These calculated values have been blurred a little, so none is exact

1. bulk 2H-MoS2, complex of a vacant S site and F at a site normally held by S at nearest-neighbour separation: approximate HSE06 (remark: at or just beyond a band edge in HSE06) thermodynamic charge transition level (-1/-2) from the valence band 1.51 eV
2. α-Al2O3, Hf_Al-Zr_Al complex: approximate HSE06 (remark: some electrons of Hf_Al–Zr_Al(-3) may be the host's own) -2/-3 ionization level above the VBM 8.38 eV
3. monoclinic ZrO2, nearest-neighbor pair of titanium on the zirconium site and hafnium on the zirconium site: approximate HSE06 energy of the +1/0 transition above the valence band top 0.25 eV
4. CaF2 (Fm-3m), vacancy of Ca next to interstitial F: approximate HSE06 (remark: the host may rearrange around v_Ca–F_i(+2); the host may rearrange around v_Ca–F_i(+1)) position of the +2/+1 level above the VBM 0.99 eV
5. β-Si3N4, Al_Si substitution next to substitutional Si on the N sublattice: approximate HSE06 (remark: Al_Si–Si_N(+4) may not be converged) energy of the +4/+2 transition above the valence band top 0.38 eV
6. zinc-blende GaAs (F-43m), nearest-neighbor pair of Ga substituting for As and B in place of one Ga atom: approximate HSE06 (remark: B_Ga–Ga_As can rearrange into a lower defect) ε(+1/0) referenced to the valence band edge 0.52 eV
7. zinc-blende InP, sulfur substituting for phosphorus next to silicon on the indium site: approximate HSE06 +2/+1 level relative to the VBM 1.38 eV
8. silicon, Sn_Si-Zn_Si pair: approximate HSE06 thermodynamic charge transition level (-1/-2) from the valence band 1.28 eV
9. rutile GeO2 (P42/mnm), Al_Ge substitution: approximate HSE06 0/-1 ionization level above the VBM 0.01 eV
10. 4H-SiC, Al on Si's site: approximate HSE06 transition level above valence band (0/-1) -0.15 eV
11. w-AlN, nearest-neighbour configuration of the H_i defect and substitutional Ga on the Al site: approximate HSE06 (+1/-1) level measured from the valence band maximum 3 eV
12. zinc-blende SiGe, Si vacancy immediately neighbouring P at a site normally held by Ge, an ordered alloy: approximate HSE06 -1/-2 ionization level above the VBM 0.77 eV
13. zinc-blende GaP (F-43m), silicon on the gallium site paired with a silicon atom occupying a gallium site: approximate HSE06 ε(+1/0) above the valence band maximum 2.2 eV
14. beta-Ga2O3 (C2/m), C on the O site paired with Si substituting for Ga: approximate HSE06 energy of the 0/-1 transition above the valence band top 3.69 eV
15. polar orthorhombic HfO2, interstitial H atom immediately neighbouring Ta occupying one Hf site: approximate HSE06 ε(-2/-3) referenced to the valence band edge 5.01 eV
16. bixbyite In2O3, nearest-neighbour pair of a single Ga atom replacing In and N at a site normally held by O: approximate HSE06 location of ε(0/-1) above the valence band edge 1.37 eV
17. HfZrO4 (Pc), H at an interstitial site with the O monovacancy as its nearest neighbour, an ordered alloy: approximate HSE06 energy of the -2/-3 transition above the valence band top 5.39 eV
18. wurtzite GaN (P63mc), nearest-neighbor pair of S at a N site and a Ge_Ga substitution: approximate HSE06 (remark: at or just beyond a band edge in HSE06) +2/0 level relative to the VBM 2.54 eV
19. rutile SnO2 (P42/mnm), Ca replacing a Sn atom: approximate HSE06 (remark: the host may rearrange around Ca_Sn(+2)) transition level above valence band (+2/+1) 0.47 eV
20. C (Fd-3m), S on C's site next to S on C's site: approximate HSE06 -1/-2 thermodynamic level (from VBM) 4.94 eV